The numbers that follow are not calculations or measurements: all are machine-learned estimates of what the specified method would give. Some random noise has been added.

For the dopant segregation energy for substitutional P at the plane of contact between ScAg and Si(110) (remark: an idealized interface), the estimated DFT (r2SCAN) value is -1.5 eV.
We report the estimated DFT (r2SCAN) dopant segregation energy for a single Ta interstitial at the junction of Sc2Pt (relaxed from COD 2106085) and Si(001) (remark: an idealized interface) as -2.19 eV.
Checked the estimated DFT (r2SCAN) segregation energy per dopant atom for substitutional B at the plane of contact between a-Y0.8Sr0.2O1.4 and Si(001) (remark: an idealized interface; a learned potential made the glass) and got -0.4 eV.
We consider a single Al interstitial at the Sc3Si5/Si(001) interface (remark: an idealized interface), for which the estimated DFT (r2SCAN) dopant segregation energy is about -0.5 eV.
Estimated DFT (r2SCAN) dopant segregation energy for interstitial C located at the SiGe3(001)/a-Y0.8Ta0.2O1.7 boundary (remark: an idealized interface; a learned potential made the glass): -0.5 eV.
Our estimated DFT (r2SCAN) estimate of the segregation energy for substitutional Bi at the plane of contact between MoNi4 (relaxed from COD 1523776) and Si(111) (remark: an idealized interface) is -0.83 eV.
This section concerns substitutional Si on the Ge site at the boundary between Ge(110) and a film of ZrSi2 (remark: an idealized interface), whose solute segregation energy (energy with the dopant at its preferred interface site less that with it in the semiconductor) in estimated DFT (r2SCAN) is 0.11 eV.
Estimated DFT (r2SCAN) | interstitial S placed at the Zr5Ge3-on-Si(110) interface (remark: an idealized interface) | bulk-to-interface transfer energy (dopant energy at the best interface site minus that in the semiconductor) | -1.9 eV
The solute segregation energy (energy with the dopant at its preferred interface site less that with it in the semiconductor) obtained with estimated DFT (r2SCAN) for a single Pt interstitial where CoSi meets Si(110) (remark: an idealized interface) is about -2.8 eV.
Q: What is the estimated DFT (r2SCAN) segregation energy (best interface site versus semiconductor bulk, negative values favour pile-up) for an interface between Rh and Si(111) containing one vanadium atom in an interstitial position (remark: an idealized interface)? A: -1.60 eV.
